Surrogate-model predictions

Task: estimate the estimated r2SCAN+rVV10 result for a CaZn<sub>2</sub>P<sub>2</sub>(0001) [P-3m1]/MgBe<sub>2</sub>N<sub>2</sub>(0001) [P-3m1] stack.
Answer: separation work 0.57 J m-2

Q: What does estimated r2SCAN+rVV10 give for a terbium monotelluride (100) [Fm-3m]/manganese dioxide (100) [P4<sub>2</sub>/mnm] stack (remark: this method failed a lab check: work of separation)?
A: The separation work is 2.56 J m-2.

Task: estimate the estimated r2SCAN+rVV10 result for a lanthanum dihydride (110) [Fm-3m]/Sc<sub>5</sub>Ge<sub>3</sub>(10-10) [P6<sub>3</sub>/mcm] stack.
Answer: separation work 1.63 J m-2

Q: What does estimated r2SCAN+rVV10 give for TiSi-terminated pentatitanium trisilicide (0001) covered by cerium(001) (remark: this method has passed no lab check, and failed one on pairs that react)?
A: The ideal work of separation (W<sub>sep</sub>) is 2.75 J m-2.

Task: estimate the estimated r2SCAN+rVV10 result for F-43m AlAs(110) on R-3m NaErS2(0001).
Answer: separation work 0.24 J m-2

Task: estimate the estimated r2SCAN+rVV10 result for a niobium(110) [Im-3m]/tantalum dioxide (100) [P4<sub>2</sub>/mnm] stack.
Answer: separation work 2.46 J m-2

Q: What does estimated r2SCAN+rVV10 give for a Ti<sub>2</sub>GaN(0001) [P6<sub>3</sub>/mmc]/HoTl(100) [Pm-3m] stack?
A: The separation work is 3.36 J m-2.

Task: estimate the estimated r2SCAN+rVV10 result for MgB-terminated magnesium diboride (10−14) covered by lithium(110) (remark: this method has passed no lab check, and failed one on pairs that react).
Answer: ideal work of separation (W<sub>sep</sub>) 2.02 J m-2

Q: What does estimated r2SCAN+rVV10 give for Ia-3 La2O3(110) on Fm-3m Rb2S(110)?
A: The separation work is 0.84 J m-2.

Q: What does estimated r2SCAN+rVV10 give for a diplatinum silicide (101) [I4/mmm]/molybdenum ditelluride (0001) [P6<sub>3</sub>/mmc] stack (remark: this method failed a lab check: work of separation)?
A: The separation work is 0.87 J m-2.

Q: What does estimated r2SCAN+rVV10 give for a ZrMo<sub>2</sub>(111) [Fd-3m]/HoTl(110) [Pm-3m] stack?
A: The separation work is 3.33 J m-2.

Task: estimate the estimated r2SCAN+rVV10 result for a ruthenium(0001) [P6<sub>3</sub>/mmc]/dicalcium silicide (100) [Pnma] stack (remark: this method failed a lab check: work of separation).
Answer: separation work 2.17 J m-2

Task: estimate the estimated r2SCAN+rVV10 result for a LaPb<sub>3</sub>(111) [Pm-3m]/Ag<sub>3</sub>Sn(100) [Pmmn] stack.
Answer: separation work 1.42 J m-2

Q: What does estimated r2SCAN+rVV10 give for Fd-3m YPt2(111) on I4/mmm NbGa3(101)?
A: The separation work is 3.28 J m-2.

Q: What does estimated r2SCAN+rVV10 give for a molybdenum phosphide (10-10) [P-6m2]/iridium oxide (100) [P4<sub>2</sub>/mnm] stack?
A: The separation work is 2.72 J m-2.

Q: What does estimated r2SCAN+rVV10 give for a HoTl(111) [Pm-3m]/hafnium diboride (11-20) [P6/mmm] stack?
A: The separation work is 3.07 J m-2.

Q: What does estimated r2SCAN+rVV10 give for a tantalum nitride (100) [Fm-3m]/rhodium(100) [Fm-3m] stack?
A: The separation work is 4.66 J m-2.

Q: What does estimated r2SCAN+rVV10 give for a LaPt<sub>2</sub>(100) [Fd-3m]/tungsten mononitride (10-12) [P-6m2] stack?
A: The separation work is 4.25 J m-2.

Q: What does estimated r2SCAN+rVV10 give for a PdCoO<sub>2</sub>(0001) [R-3m]/neodymium monotelluride (100) [Fm-3m] stack?
A: The separation work is 3.66 J m-2.

Q: What does estimated r2SCAN+rVV10 give for Fm-3m AgCl(110) on P4/nmm WO3(001)?
A: The separation work is 0.42 J m-2.

Task: estimate the estimated r2SCAN+rVV10 result for a strontium stannate (001) [Pnma]/barium titanate (010) [Amm2] stack.
Answer: separation work 2.89 J m-2

Q: What does estimated r2SCAN+rVV10 give for an Ir<sub>3</sub>Si<sub>4</sub>(100) [Pnma]/zinc tin phosphide (100) [I-42d] stack (remark: this method failed a lab check: work of separation)?
A: The separation work is 1.86 J m-2.

Task: estimate the estimated r2SCAN+rVV10 result for a cesium hexafluorogermanate (110) [Fm-3m]/silver indium sulfide (101) [I-42d] stack.
Answer: separation work 0.26 J m-2

Q: What does estimated r2SCAN+rVV10 give for a niobium disilicide (10-11) [P6<sub>2</sub>22]/palladium monotelluride (10-11) [P6<sub>3</sub>/mmc] stack?
A: The separation work is 2.27 J m-2.

Task: estimate the estimated r2SCAN+rVV10 result for a LaRh<sub>2</sub>(100) [Fd-3m]/copper niobium selenide (110) [P-43m] stack (remark: this method failed a lab check: work of separation).
Answer: separation work 2.04 J m-2

Task: estimate the estimated r2SCAN+rVV10 result for SnO2-terminated barium stannate (001) covered by cobalt(0001) (remark: this method failed a lab check: a work of adhesion's change between two substrates).
Answer: ideal work of separation (W<sub>sep</sub>) 1.96 J m-2

Q: What does estimated r2SCAN+rVV10 give for a niobium gallium carbide (0001) [P6<sub>3</sub>/mmc]/titanium diantimonide (101) [I4/mcm] stack?
A: The separation work is 3.52 J m-2.

Q: What does estimated r2SCAN+rVV10 give for a Ti<sub>4</sub>O<sub>5</sub>(001) [I4/m]/V<sub>3</sub>S(100) [I-42m] stack?
A: The separation work is 2.75 J m-2.

Task: estimate the estimated r2SCAN+rVV10 result for an alumina(0001) [R-3c]/BaMg<sub>2</sub>Bi<sub>2</sub>(0001) [P-3m1] stack.
Answer: separation work 1.95 J m-2

Task: estimate the estimated r2SCAN+rVV10 result for a hafnium monosilicide (001) [Pnma]/Pt<sub>2</sub>B(0001) [P6<sub>3</sub>/mmc] stack.
Answer: separation work 3.96 J m-2

Task: estimate the estimated r2SCAN+rVV10 result for Pm-3m PrMg(110) on Pm-3m PrHg(111).
Answer: separation work 1.77 J m-2

Q: What does estimated r2SCAN+rVV10 give for a LaZn<sub>5</sub>(10-10) [P6/mmm]/ZrRu(100) [Pm-3m] stack?
A: The separation work is 3.93 J m-2.